Approximate values from a learned model for possibly hypothetical materials:

- TaIr2B2 (Cc, #9), (101) slab: ML-r2SCAN surface energy σ 2.2 J m-2
- TlCuHgTe3 (Cm, #8), (10-1) slab: ML-r2SCAN+rVV10 surface energy σ 0.4 J m-2
- Eu5Pb3Nb (C2/m), (001) surface: ML-r2SCAN surface energy σ 0.6 J m-2
- ZrTaNi6 (P-6m2, #187), (0001) slab: ML-PBEsol surface energy σ 2.3 J m-2
- Mg3Sc9P3S2 (Pnc2, #30), (100) slab: ML-r2SCAN surface energy σ 1.1 J m-2
- V10Si6C (Aea2), (010) surface: ML-PBEsol surface energy σ 2.7 J m-2
- Gd5Y3O12 (C2), (100) surface: ML-r2SCAN surface energy σ 1.4 J m-2
- Zr4RhIn3 (Im-3m, #229), (321) slab: ML-r2SCAN surface energy σ 1.4 J m-2
- Dy3HfN2O2 (R3c, #161), (10-11) slab: ML-r2SCAN surface energy σ 1.5 J m-2
- SrCa8BeCu (Imma, #74), (001) slab: ML-LDA surface energy σ 0.5 J m-2
- Cu3Al4Si4 (Ibam), (101) surface: ML-r2SCAN surface energy σ 0.9 J m-2
- Ba2Si3O8 (Pmmn), (100) surface: ML-r2SCAN surface energy σ 0.8 J m-2
- In6Ga2SeS7 (P1, #1), (101) slab: ML-r2SCAN+rVV10 surface energy σ 0.5 J m-2
- Ac2TeO2 (I4/mmm), (114) surface: ML-PBEsol surface energy σ 0.8 J m-2
- PdAu3 (I4/mmm, #139), (213) slab: ML-RPBE surface energy σ 0.8 J m-2
- Tc7Ni9 (I4/mmm, #139), (110) slab: ML-r2SCAN surface energy σ 2.6 J m-2